## copper (001)/barium tungstate (001)
ML-r²SCAN+rVV10 with HSE06 band edges results
electron injection barrier: 1.86 eV